Surrogate-model predictions

Formula & Symmetry & Case & Method & Remark & Result \\
\hline
hexagonal germania & - & Be$_\text{i}$-B$_\text{Ge}$ complex & estimated HSE06 & - & pair binding energy for n-type limit, E$_F$ = E$_c$ (energy released on pairing) 0.92 eV \\
monoclinic hafnia & P2$_1$/c, No. 14 & N$_\text{i}$-Y$_\text{Hf}$ complex & estimated HSE06 & - & pair binding energy for (Y$_\text{Hf}$-N$_\text{i}$)$^{••}$ formed from Y$_\text{Hf}$′ + N$_\text{i}^{•••}$ (energy released on pairing) 1.08 eV \\
2H-tungsten diselenide & P6$_3$/mmc, No. 194 & H$_\text{i}$-As$_\text{W}$ complex & ML-predicted HSE06 & - & pair binding energy for E$_F$ = E$_v$ + E$_g$/2 (energy released on pairing) 0.88 eV \\
wurtzite beryllium oxide & P6$_3$mc, No. 186 & Cr$_\text{i}$ diffusion, q=0 & surrogate r²SCAN & - & migration barrier 1.23 eV \\
4H-silicon carbide & - & Cd$_\text{Si}$-Au$_\text{Si}$ complex & estimated HSE06 & shallow levels aren't counted & trap level E$_t$ − E$_v$ (0/−) 0.63 eV \\
Sc2O3 & Ia-3 & C migration by the interstitial mechanism, bixbyite, charge 0 & ML-r²SCAN & - & migration barrier 2.34 eV \\
wurtzite AlN & P63mc & Cd on Al's site next to interstitial O & ML-estimated HSE06 & shallow levels aren't counted & trap level E$_t$ − E$_v$ (0/−) 1.35 eV \\
α-quartz SiO2 & P3221 & Be on Si's site next to interstitial O & ML-HSE06 & shallow levels aren't counted & trap depth E$_c$ − E$_t$ (+/0) 6.63 eV \\
beta-Si3N4 & P63/m & Y on Si's site next to Zr on Si's site & surrogate HSE06 & - & pair binding energy for (Y$_\text{Si}$-Zr$_\text{Si}$)$^{•}$ formed from Y$_\text{Si}^{•}$ + Zr$_\text{Si}^{×}$ (energy released on pairing) 0.4 eV \\
C-type yttria & - & N$_\text{i}$-Cl$_\text{i}$ complex & ML-estimated HSE06 & - & pair binding energy for neutral pair from neutral constituents (energy released on pairing) 1.04 eV \\
wurtzite GaN & P63mc & C on Ga's site next to Cl on N's site & estimated HSE06 & - & pair binding energy for neutral pair from neutral constituents (energy released on pairing) 2.25 eV \\
2H-molybdenum disulphide & P6$_3$/mmc, No. 194 & Y$_\text{Mo}$-Se$_\text{S}$ complex & ML-estimated HSE06 & - & pair binding energy for (Se$_\text{S}$-Y$_\text{Mo}$)′ formed from Se$_\text{S}^{×}$ + Y$_\text{Mo}$′ (energy released on pairing) -0.01 eV \\